Approximate values: calculated results with some random noise added.

The value we adopt for the approximate HSE06 E_bind (positive = bound) for neutral defects of the complex formed by a scandium dopant on a hafnium site and an yttrium dopant on a zirconium site (ScHf–YZr) in ordered Hf0.5Zr0.5O2 (Pc, an ordered alloy) is 0.7 eV.
The approximate r2SCAN+rVV10 result for the ideal work of separation (W_sep) of Au(111) on Hf-ended SrHfO3(101) (orthorhombic perovskite structure) (remark: this method failed a lab check: a work of adhesion's change between two substrates) is about 0.9 J m⁻².
At the approximate PBE0 level, the E_bind (positive = bound) for (Ta_Zr–Y_Zr)^{+} formed from Ta_Zr^{+} + Y_Zr^{0} for the complex formed by a tantalum dopant on a zirconium site and an yttrium dopant on a zirconium site (TaZr–YZr) in monoclinic ZrO2 (P2_1/c) is about 0.2 eV.
Going by approximate r²SCAN, the E_seg (from bulk Si) for O (interstitial) at the boundary between the GaP layer and the underlying Si(001) (1.69×10¹⁴ per cm²) should be about -0.24 eV.
Checked the approximate HSE06 Em (3D) for Sc migration by the vacancy mechanism in GaAs (F-43m, zinc-blende, on Ga's site, paired with a vacancy of Ga, charge -3) and got 2.41 eV.
Method: approximate r2SCAN with HSE06 band edges; property: Schottky barrier height for electrons; structure: a GdB6 contact to 4H-SiC(000-1) (remark: this method failed its lab check; 4f levels left out); value: about 3.18 eV.
Turning to substitutional P on Si site 2 (5 Ti and 2 Si neighbors) in the film of the amorphous Ti0.50Si0.50/Si contact (sample 23), the approximate r2SCAN (VASP, relaxed) change in electron barrier height (ΔΦB,n) amounts to about -0.02 eV.
Going by approximate HSE06, the metastable double donor level (2+/+) below Ec for F on N's site next to S on N's site in wurtzite GaN (P63mc) should be 1.66 eV.
For the tetragonal BaTiO3(110)/tetragonal InGaP2(100) [zincblende (110)] interface, the approximate r2SCAN+rVV10 with HSE06 band edges hole barrier from BaTiO3 into InGaP2 is -3.21 eV.
If approximate HSE06 is used for the complex formed by a carbon dopant on a nitrogen site and a phosphorus dopant on a silicon site (CN–PSi) in β-Si3N4 (P6_3/m), the resulting metastable acceptor level (0/−) above Ev is 5.51 eV.
Turning to a NaCl-type ThP(100) contact on tetragonal AlInAs2(001) [zincblende (100)] (remark: this method failed a lab check: a barrier's change between two metals on one substrate), the approximate r2SCAN+rVV10 with HSE06 band edges Schottky barrier height for holes amounts to 0.50 eV.
The E_bind of the vacancy-impurity complex (attractive if > 0) obtained with approximate r²SCAN for aluminum-vacancy-assisted migration of aluminum-site tantalum in Al is 0.19 eV.
The predicted energy change on moving the impurity from the main interface site to the Ga site in the first atomic layer of GaN for magnesium sitting on gallium or indium sites where the In0.25Ga0.75N layer meets the underlying GaN(0001) (2.85×10¹⁴ per cm²), using approximate HSE06, is about 0.00 eV.
Property: donor level (+/0) above Ev; system: O on C's site next to S on C's site in C (Fd-3m) (remark: O_C–S_C(0) has rearranged away from the named sites); approximate r²SCAN value: 1.2 eV.
With the approximate PBE0 functional, the donor level (+/0) above Ev for the complex formed by a lithium dopant on a zinc site and the hydrogen interstitial (Li_Zn–H_i) in InGaZnO4 (P2/m, an ordered alloy) works out to about 0.13 eV.
